Predictions of a model fitted to DFT for possibly hypothetical materials

| Compound | Symmetry | System | Method | Remark | Result |
|---|---|---|---|---|---|
| TlNb3O8 | P21/m, monoclinic | - | ML-HSE06 | - | predicted VBM–CBM gap 3.55 eV |
| Fe8TcS8 | Fm-3m, cubic | neutral iron vacancy, Fe-rich limit | ML-r2SCAN | - | E_f -0.02 eV |
| Sr2Y4Mg2AgRh2 | P4/nmm, tetragonal | - | ML-r2SCAN+rVV10 | - | predicted VBM–CBM gap 0.00 eV |
| ZnS3O9 | Cc, monoclinic | - | ML-HSE06 | - | predicted VBM–CBM gap 5.21 eV |
| film of rhombohedral Bi(0001) on t-ZrO2(101) | - | - | ML-r2SCAN+rVV10 with HSE06 band edges | this method failed a lab check | φ_Bn 1.58 eV |
| Ba2SrAg3Cu3O3Te12 | P1, triclinic | - | ML-r2SCAN | - | G 14.0 GPa |
| Hf5Si3/In2AsP(110) metal-semiconductor junction | - | - | ML-r2SCAN with HSE06 band edges | this method failed a lab check | φ_Bn -0.08 eV |
| LaTaO4 | C2/c, monoclinic | neutral lanthanum vacancy, La-rich limit | ML-r2SCAN | - | E_f 14.67 eV |
| Be2Si2SbAs3 | Pc | interstitial Te | an ML model of the study of a defect (r2SCAN, against HSE06's band edges) | further charges may be stable | defect formation enthalpy at mid-gap E_F under the growth conditions most favourable to the defect 4.40 eV |
| SrPbAs | Pnma, orthorhombic | - | ML-r2SCAN+rVV10 | without LO-TO splitting | maximum zone-center phonon frequency (no LO-TO splitting) 177 cm^-1 |
| Ca0.7Ti0.3O1.3/ML MoS2 heterojunction | - | - | ML-r2SCAN with hybrid band edges | a learned potential made the glass; this method failed a lab check | band offset CBM(Ca0.7Ti0.3O1.3) − CBM(MoS2) 3.27 eV |
| a-Ti0.57Si0.43O2 | - | - | ML-r2SCAN | a learned potential made the glass | predicted electronic gap counting tail states 3.07 eV |